These notes report only estimates from a machine-learned model of what the named methods would give, not calculations or measurements. Some random noise has been added.

Result for substitutional C on the O site complexed with substitutional Zn on the Sn site (C(O)–Zn(Sn)) in cassiterite (SnO2), ML-HSE06 level, Eb for neutral defects (> 0 is attractive): 1.5 eV.
Going by ML-HSE06, the Eb for neutral pair from neutral constituents (energy cost of separating the pair) for interstitial Cr next to interstitial Cu in 4H-SiC (P63mc) should be 1.3 eV.
Estimated binding energy of the complex for neutral defects (> 0 is attractive) for a complex of interstitial Pd and O replacing As (Pdᵢ–O_As) in cubic boron monoarsenide (ML-HSE06): about 2.86 eV.
Modelling a defect pair of an interstitial copper atom and an interstitial scandium atom in cubic diamond (C) with ML-HSE06, one finds that the binding energy (positive if they attract) (between neutral defects) is 4.7 eV.
The ML-HSE06 prediction for the Eb (neutral pair from neutral constituents, positive = bound) of Ge on Ga's site next to interstitial Mo in wurtzite GaN (P63mc) is 0.2 eV.
Using ML-HSE06, we find that the complex binding energy for neutral defects (positive = bound) for an As–Bi defect pair (As_S–Bi_S) in 2H-MoS2 is 0.4 eV.
In this work, the binding energy Eb (isolated defects minus complex) for neutral pair from neutral constituents for Ag_i-Bi_O in monoclinic zirconium dioxide (P2_1/c, monoclinic) at the ML-HSE06 level is 2.9 eV.
ML-HSE06 | an interstitial Mo atom neighboring a Br atom occupying an As lattice site in CuAu-I ordered In0.5Ga0.5As (P-4m2, ordered alloy phase) | binding energy of the complex for neutral pair from neutral constituents (> 0 is attractive) | 0.8 eV
